Machine-learning estimates, not calculations

Q: What does ML-estimated r²SCAN give for interstitial Sc diffusion in ZrO2 (P42/nmc) (tetragonal, q=+3)?
A: The migration barrier is 2.42 eV.

Q: What does ML-estimated r²SCAN give for interstitial Pt diffusion in InGaZnO4 (P2/m) (ordered crystalline, q=0)?
A: The migration barrier is 1.17 eV.

Q: What does ML-predicted r²SCAN give for Fe migration by the interstitial mechanism in SiC (F-43m) (3C, charge +1)?
A: The migration barrier is 2.43 eV.

Q: What does surrogate r²SCAN give for migration of the Se_O–V_O pair in ZrSiO4 (I41/amd) (zircon-type, q=+2)?
A: The migration barrier is 2.76 eV.

Task: estimate the ML-predicted r²SCAN result for Si migration by the vacancy mechanism in Co (P63/mmc) (hcp, on Co's site, paired with a vacancy of Co).
Answer: migration barrier 0.81 eV

Task: estimate the ML-estimated r²SCAN result for P migration by the vacancy mechanism in TiO2 (P42/mnm) (rutile, on O's site, paired with a vacancy of O, charge +1).
Answer: migration barrier 1.7 eV

Task: estimate the ML-r²SCAN result for interstitial S diffusion in SnO2 (P42/mnm) (rutile, q=0).
Answer: migration barrier 0.83 eV

Q: What does surrogate r²SCAN give for interstitial Si diffusion in ZnS (F-43m) (zinc-blende, q=0)?
A: The migration barrier is 0.81 eV.

Task: estimate the ML-estimated HSE result for interstitial N diffusion in AlAs (F-43m) (zinc-blende, q=-2).
Answer: migration barrier 1.39 eV

Task: estimate the ML-r²SCAN result for migration of the Mg_C–V_C pair in C (Fd-3m) (diamond-cubic, q=-2).
Answer: migration barrier 7.65 eV

Q: What does estimated HSE give for migration of the Ni_Ca–V_Ca pair in CaF2 (Fm-3m) (fluorite-type, q=-2)?
A: The migration barrier is 1.85 eV.

Q: What does estimated r²SCAN give for P migration by the vacancy mechanism in HfO2 (P21/c) (monoclinic, on O's site, paired with a vacancy of O, charge +1)?
A: The migration barrier is 2.55 eV.

Q: What does ML-predicted r²SCAN give for interstitial O diffusion in GaAs (F-43m) (zinc-blende, q=-2)?
A: The migration barrier is 1.71 eV.

Q: What does ML-predicted HSE give for interstitial Ru diffusion in GaP (F-43m) (zinc-blende, q=0)?
A: The migration barrier is 1.02 eV.

Task: estimate the surrogate r²SCAN result for Zr migration by the vacancy mechanism in BeO (P63mc) (wurtzite, on Be's site, paired with a vacancy of Be, charge 0).
Answer: migration barrier 2.5 eV

Task: estimate the ML-r²SCAN result for Cu migration by the interstitial mechanism in Y3Al5O12 (Ia-3d) (garnet, charge 0).
Answer: migration barrier 0.39 eV

Q: What does ML-estimated r²SCAN give for Ca migration by the vacancy mechanism in NiSi2 (Fm-3m) (fluorite-type, on Si's site, paired with a vacancy of Si)?
A: The migration barrier is 2.05 eV.

Q: What does surrogate r²SCAN give for migration of the Cl_O–V_O pair in MgO (Fm-3m) (rock-salt, q=+1)?
A: The migration barrier is 4.61 eV.

Q: What does ML-estimated r²SCAN give for migration of the As_Rh–V_Rh pair in Rh (Fm-3m) (fcc)?
A: The migration barrier is 1.41 eV.

Q: What does surrogate r²SCAN give for interstitial Mn diffusion in ZnTe (F-43m) (zinc-blende, q=0)?
A: The migration barrier is 0.46 eV.

Task: estimate the surrogate r²SCAN result for Cr migration by the interstitial mechanism in WSe2 (P63/mmc) (bulk 2H, charge 0).
Answer: migration barrier 0.91 eV

Q: What does ML-r²SCAN give for migration of the O_Cu–V_Cu pair in Cu (Fm-3m) (fcc)?
A: The migration barrier is 0.7 eV.

Q: What does ML-r²SCAN give for P migration by the vacancy mechanism in Al (Fm-3m) (fcc, on Al's site, paired with a vacancy of Al)?
A: The migration barrier is 0.93 eV.

Q: What does estimated HSE give for interstitial Zn diffusion in ordered Si0.5Ge0.5 (F-43m) (ordered zinc-blende, q=+1)?
A: The migration barrier is 0.54 eV.